crystal & space group & case & theory & remark & result \\
\hline
AlZnSbTe & R3m & point defect $\mathrm{Mg_{Al}}$, in the growth limit that most favours this defect & ML-r²SCAN+rVV10 with HSE06 band edges & further charges may be stable & formation energy with the Fermi level at midgap 0.43 eV \\
Cd(0001)–Bi$_2$Se$_3$ monolayer interface & - & - & ML-r²SCAN+rVV10 & - & unrelaxed interfacial cleavage energy 0.49 J m⁻² \\
TiPt on amorphous Al2O3 & - & - & ML-DFT-r2SCAN & a learned potential made the glass & work of separation with slabs frozen at the interface geometry 2.74 J m⁻² \\
HfMo2 on AlAs(110) & - & - & ML-r²SCAN with HSE06 band edges & this method failed a lab check & E$_c$ − E$_F$ at the interface 0.63 eV \\
Re$_4$Ca$_{11}$O$_{24}$ & I4$_1$ & - & ML-DFT-r2SCAN & - & ΔE$_f$ -2.71 eV per atom \\
KTaO$_3$/La$_{0.5}$Bi$_{0.5}$Al$_{0.25}$Sc$_{0.75}$O$_3$ heterojunction on SrZrO$_3$(001) & - & - & an ML model of a dielectric-dependent hybrid + spin-orbit coupling & this method failed a lab check & conduction band offset E$_c$(La$_{0.5}$Bi$_{0.5}$Al$_{0.25}$Sc$_{0.75}$O$_3$) − E$_c$(KTaO$_3$) 0.80 eV \\
C49-TiSi2 on β-Ga2O3(100) & - & - & ML-r²SCAN with HSE06 band edges & this method failed a lab check & E$_c$ − E$_F$ at the interface 0.19 eV \\
CoPSe$_3$ homobilayer & - & - & ML-r²SCAN+rVV10 & this method failed a lab check & work of separation 0.296 J m⁻² \\
a-Ti–Ba–Se–S (20 at.% Ti, 18 at.% Ba, 17 at.% Se and 45 at.% S) & - & - & ML-r²SCAN+rVV10 & a learned potential made the glass & mass density 4.05 g/cm^3 \\
amorphous W60Zr24Ge16 oxide & - & - & ML-DFT-r2SCAN & a learned potential made the glass & static k value 10.6 \\
Th$_3$Hf$_6$Li$_7$NaO$_{22}$ & C222$_1$ & - & ML-DFT-r2SCAN & - & conduction-band effective mass 1.42 m_e \\
La & P6$_3$/mmc & single hafnium impurity atom & ML-DFT-r2SCAN & - & E$_{sol}$ relative to the pure solute element 0.80 eV \\
V$_6$Ca$_4$O$_{19}$ & I23 & - & ML-DFT-r2SCAN & without LO-TO splitting & highest phonon wavenumber at q = 0 (without LO–TO splitting) 943 cm-1 \\
Lu$_2$Se$_3$ homobilayer & - & - & ML-r²SCAN+rVV10 & this method failed a lab check & work of separation 0.288 J m⁻² \\
Si$_{0.5}$Ge$_{0.375}$Sn$_{0.125}$/Si$_{0.46875}$Ge$_{0.40625}$Sn$_{0.125}$ heterojunction on Si$_{0.09375}$Ge$_{0.90625}$(001) & - & - & ML-HSE06 + spin-orbit coupling & this method failed a lab check & conduction band offset E$_c$(Si$_{0.46875}$Ge$_{0.40625}$Sn$_{0.125}$) − E$_c$(Si$_{0.5}$Ge$_{0.375}$Sn$_{0.125}$) 0.02 eV \\
MgIn3N & Pm-3m & - & ML-DFT-r2SCAN & - & electron-phonon resistivity at 300 K 26.1 μΩ-cm \\